Machine-learning estimates, not calculations

Crystal	Space group	System	Functional	Result
GaN	-	Ti(i) [+4], wurtzite	surrogate HSE06	energy barrier for diffusion (excluding formation) 1.79 eV
TiO2	P42/mnm	interstitial F diffusion, rutile, charge -1	ML-r2SCAN	activation energy for migration 0.48 eV
ZnSe	F-43m	Fe migration by the vacancy mechanism, zinc-blende, on Zn's site, paired with a vacancy of Zn, charge -1	surrogate r2SCAN	rate-limiting migration barrier 1.35 eV
ZnTe	-	N interstitial in the -2 charge state, zinc-blende	surrogate HSE06	activation energy for migration 1.06 eV
HfSiO4	I41/amd	Y_int, q = +3, zircon-type	estimated r2SCAN	migration barrier 1.12 eV
HfO2	P21/c	Al_i^+1, monoclinic	estimated r2SCAN	hopping barrier for long-range diffusion 2.54 eV
tetragonal ZrO2	-	S_O–V_O pair in the -2 charge state	ML-r2SCAN	kinetic barrier to long-range diffusion 3.01 eV
GaAs	F-43m	Al migration by the interstitial mechanism, zinc-blende, charge -1	estimated r2SCAN	kinetic barrier to long-range diffusion 1.1 eV
LaAlO3	R-3c	Ta migration by the interstitial mechanism, rhombohedral, charge +5	surrogate r2SCAN	migration barrier 3.16 eV
α-Al2O3	-	Cd(Al) diffusing via V(Al) with charge -3	estimated r2SCAN	kinetic barrier to long-range diffusion 2.51 eV
GaP	F-43m	Ca_Ga bound to a nearest-neighbour Ga vacancy [-4], zinc-blende	surrogate r2SCAN	migration barrier 2.21 eV
SnO2	P42/mnm	Cu_Sn + V_Sn complex, q = -6, rutile	estimated HSE06	migration barrier 1.92 eV
crystalline InGaZnO4, with Ga and Zn ordered in rows	-	interstitial Co atoms carrying total charge 0	ML-predicted r2SCAN	migration enthalpy 0.29 eV
β-Ga2O3	-	interstitial Ni atom in charge state +3	ML-estimated HSE06	rate-limiting migration barrier 0.65 eV
Si2N2O	Cmc21	interstitial C diffusion, orthorhombic, charge -2	ML-estimated r2SCAN	migration enthalpy 1.99 eV
ZnS	F-43m	migration of interstitial Si, zinc-blende, charge +4	ML-r2SCAN	energy barrier for diffusion (excluding formation) 2.07 eV
BAs	-	Ba on B moving with a neighbouring V_B carrying total charge +2, zinc-blende	ML-r2SCAN	kinetic barrier to long-range diffusion 3.88 eV
MgO	Fm-3m	Sr on Mg moving with a neighbouring V_Mg [-2], rock-salt	surrogate r2SCAN	hopping barrier for long-range diffusion 2.54 eV
La2O3	-	interstitially diffusing Cl with charge +3, hexagonal	surrogate r2SCAN	kinetic barrier to long-range diffusion 1.59 eV
LiTaO3	R3c	Ar on interstitial sites in charge state 0, rhombohedral	surrogate HSE06	migration barrier 0.96 eV
Ag	Fm-3m	Zr_Ag–V_Ag complex, fcc	surrogate r2SCAN	migration barrier 0.72 eV
GeO2	P42/mnm	interstitially diffusing As in the +5 charge state, rutile	surrogate HSE06	long-range migration barrier 1.21 eV
ZrSiO4	I41/amd	migration of interstitial iodine, zircon-type, charge +3	ML-estimated HSE06	migration barrier 1.18 eV
AlN	P63mc	cadmium migration by the vacancy mechanism, wurtzite, on Al's site, paired with a vacancy of Al, charge -4	ML-predicted r2SCAN	activation energy for migration 2.39 eV
Cu2O	Pn-3m	Fe in interstitial configuration with charge +3, cuprite	surrogate r2SCAN	energy barrier for diffusion (excluding formation) 0.67 eV
In2O3	Ia-3	Mo migration by the interstitial mechanism, bixbyite, charge +4	estimated r2SCAN	migration barrier 1.73 eV
C	-	interstitial Fe atoms, q = +2, diamond-cubic	surrogate HSE06	migration barrier 2.79 eV
4H-SiC	-	Bi_C with a neighbouring V_C, q = +2	ML-HSE06	migration barrier 6.57 eV
litharge-type SnO	-	interstitially diffusing As carrying total charge +3	surrogate r2SCAN	activation energy for migration 1.15 eV
Ir	Fm-3m	vacancy-mediated Ga diffusion, fcc, on Ir's site, paired with a vacancy of Ir	ML-r2SCAN	energy barrier for diffusion (excluding formation) 2.31 eV
germanium	-	Sb interstitial in charge state -1	surrogate r2SCAN	migration barrier 0.87 eV
BN	F-43m	interstitial Cu atom with charge +2, zinc-blende	ML-estimated r2SCAN	diffusion barrier 0.91 eV